Surrogate-model predictions for known or invented materials.

We ran ML-DFT-r2SCAN on AuInHfO5 in P1 (remark: without LO-TO splitting) and found that its highest Γ-point phonon frequency is 737 cm⁻¹.

We ran ML-DFT-r2SCAN on Cd3 Ga3 Lu4 Nd3 O17 in C2, No. 5 (remark: without LO-TO splitting) and found that its highest Γ-point phonon frequency is 684 cm⁻¹.

When Ge1 Nb1 O6 Sr2 in Fm-3m, No. 225 is calculated with ML-DFT-r2SCAN (remark: without LO-TO splitting), the highest Γ-point phonon frequency is 777 cm⁻¹.

When Cu2CdSnS4 in I-42m is calculated with ML-DFT-r2SCAN (remark: without LO-TO splitting), the highest Γ-point phonon frequency is 342 cm⁻¹.

When Ge3 O20 Si1 Sr12 in I4/mcm, No. 140 is calculated with ML-PBEsol+U (remark: without LO-TO splitting), the highest Γ-point phonon frequency is 858 cm⁻¹.

We ran ML-r²SCAN+U on CuFeSc2O5 in P63/mmc (remark: without LO-TO splitting) and found that its highest Γ-point phonon frequency is 737 cm⁻¹.

We ran ML-DFT-r2SCAN on Al13 Ga3 in Amm2, No. 38 (remark: without LO-TO splitting) and found that its highest Γ-point phonon frequency is 341 cm⁻¹.

When Al4 Cd1 S1 Sb4 in R3m, No. 160 is calculated with ML-DFT-r2SCAN (remark: without LO-TO splitting), the highest Γ-point phonon frequency is 416 cm⁻¹.

We ran ML-r²SCAN+U on H3 O9 P3 Sm2 in P63/m, No. 176 (remark: without LO-TO splitting) and found that its highest Γ-point phonon frequency is 2526 cm⁻¹.

We ran ML-DFT-r2SCAN on Mn18 Ni1 O36 Sc6 Si2 in Fmmm, No. 69 (remark: without LO-TO splitting) and found that its highest Γ-point phonon frequency is 802 cm⁻¹.

We ran ML-r²SCAN+rVV10 on Au1 N1 Rb1 in Cmcm, No. 63 (remark: without LO-TO splitting) and found that its highest Γ-point phonon frequency is 1256 cm⁻¹.

When Ba2 Sn1 Te4 in P21, No. 4 is calculated with ML-DFT-r2SCAN (remark: without LO-TO splitting), the highest Γ-point phonon frequency is 192 cm⁻¹.